Predictions of a model fitted to DFT for materials that may not exist

Formula & Symmetry & Functional & Debye temperature of the mean phonon frequency [K] \\
\hline
monoclinic Sc2Ba2O2S3 & C2/m & ML-r²SCAN+rVV10 & 441 \\
hexagonal In2YbSe4 & P6/mmm & ML-r²SCAN & 231 \\
cubic ScSbSe & P2_13 & ML-r²SCAN & 276 \\
rhombohedral CaSO4 & R-3 & ML-r²SCAN & 929 \\
MgZnSiO4 & R-3 & ML-r²SCAN & 860 \\
KTaSb2O6 & Pa-3 & ML-r²SCAN & 599 \\
cubic Ir5AuSe8 & F-43m & ML-r²SCAN & 298 \\
rhombohedral IrLiSe2 & R-3m & ML-r²SCAN+rVV10 & 338 \\
tetragonal Nb2Ni2AsBi & I-42d & ML-r²SCAN & 328 \\
tetragonal PtZn6NbMg6 & I4mm & ML-r²SCAN & 320 \\
monoclinic MnMg3Se4 & P2/c & ML-r²SCAN & 300 \\
tetragonal Rh6VSb & P4/mmm & ML-r²SCAN & 323 \\
La5Al2VNiO13 & C2/m & ML-r²SCAN+U & 634 \\
CsCrP2S7 & C2 & ML-r²SCAN & 490 \\
Cu2CdSnSe2O2 & C2 & ML-r²SCAN & 377 \\
monoclinic MgCuSi2O6 & P2_1/c & ML-r²SCAN & 930 \\
trigonal As2Te3 & P-3c1 & ML-r²SCAN & 194 \\
monoclinic NbMgAsO6 & C2/m & ML-r²SCAN+U & 794 \\
cubic Be2Mn & Fm-3m & ML-r²SCAN & 798 \\
trigonal SbTe2 & P3m1 & ML-r²SCAN+rVV10 & 172 \\
InGaSb2Te5 & P-3m1 & ML-r²SCAN+rVV10 & 179 \\
hexagonal Mo6Lu3S13 & P6_3mc & ML-r²SCAN & 459 \\
cubic ZrMg3CaO6 & Fm-3m & ML-r²SCAN & 678 \\
orthorhombic Tl3PO4 & Imm2 & ML-r²SCAN & 606 \\